# Surrogate-model predictions for known or invented materials (not first-principles results)

When Cs3CeAs2S6 in P21/c is calculated with ML-r2SCAN+rVV10, the estimated bandgap energy is 0.91 eV.
When Th2TeC2 in I4/mmm is calculated with ML-r²SCAN, the bulk modulus B is 92 GPa.
We ran ML-r2SCAN+rVV10, from the Fermi surface on Ta2TiN in P4/nmm and found that its directionally averaged Drude plasma energy is 4.55 eV.
When a chromium-for-zinc substitution (Cr_{Zn}) in Zn3AsP in P2_1/m is calculated with ML-HSE (remark: further charges may be stable), the E(0/+1) - E_VBM is 0.08 eV.
We ran ML-r²SCAN on La2WO7 in Pbca and found that its hole eff. mass is 7.1 m_0.
We ran ML-r²SCAN on the (0001) surface plane of Ge4Re3 in P6/mmm and found that its workfunction is 4.83 eV.
When an aluminum-for-silicon substitution (Al_{Si}) in Ti2SiO6 in P-1 is calculated with ML-HSE (remark: further charges may be stable), the E(-1/0) - E_VBM is 1.05 eV.
When amorphous Si58B42 oxide is calculated with ML-r2SCAN+rVV10 (remark: a learned potential made the glass), the formation energy relative to the pure elements is -2.80 eV per atom.
We ran ML-r²SCAN on PuCsN2 in P-1 and found that its modulus of rigidity is 22.7 GPa.
We ran ML-r2SCAN+rVV10 on tungsten diselenide monolayer/niobium disulfide and found that its unrelaxed separation energy per unit area is 0.36 J/m².
We ran ML-r²SCAN on NiIn17Ce3Sr in C2/m and found that its E_f is -0.39 eV per atom.
When the ErNiSb(110) [F-43m]/calcium fluoride (110) [Fm-3m] interface is calculated with ML-r2SCAN+rVV10 (remark: this method failed a lab check), the work of separation is 0.92 J/m².
We ran ML-GGA-PBEsol on Cr8Ti in P-3m1 and found that its estimated bandgap energy is 0.00 eV.
We ran ML-r2SCAN+rVV10 with HSE06 band edges on a film of PbTi3O7(101) [P2_1/m] on lanthanum yttrium oxide (100) [Pnma] and found that its hole barrier from the film into the substrate is 0.46 eV.
When a phosphorus-for-sulfur substitution (P_{S}) in GaScZn2S5 in R3m (growth conditions most conducive to defect formation) is calculated with ML-r2SCAN+rVV10 with HSE06 band edges (remark: further charges may be stable), the E_form (E_F at midgap) is 1.07 eV.
We ran ML-r²SCAN on AgGeAsS in Pca2_1 and found that its E_f is -0.17 eV per atom.
When a nitrogen-for-selenium substitution (N_{Se}) in Cr5InSe8 in Cm is calculated with ML-DD-RSH-CAM (remark: further charges may be stable), the E(-1/0) - E_VBM is 0.15 eV.
When the GaSb0.6875As0.3125/Ga0.625In0.375As interface, coherently strained to (001)-oriented InP is calculated with ML-HSE06 with spin–orbit coupling (remark: this method failed a lab check), the hole barrier from the first layer into the second layer is 0.52 eV.
When O vacancy in AgInO2 in R-3m is calculated with ML-r2SCAN with HSE06 band edges (remark: further charges may be stable), the E(0/+1) - E_VBM is 1.06 eV.
When the (210) surface plane of AlNb2ZrC2 in P4mm is calculated with ML-r²SCAN, the surface formation energy is 2.19 J/m².
We ran ML-r²SCAN on the (201) surface of C4H10N2O2 in Pnma and found that its surface formation energy is 0.14 J/m².
We ran ML-r²SCAN on the (01-12) surface of NaLa2SbO6 in R-3 and found that its surface formation energy is 1.07 J/m².
We ran ML-r²SCAN on the (100) surface plane of Pt8Ta in I4/mmm and found that its workfunction is 5.15 eV.
When I4/m Ti5Se4(100) on R-3m YOF(0001) is calculated with ML-r2SCAN+rVV10 (remark: this method failed a lab check), the work of separation is 0.35 J/m².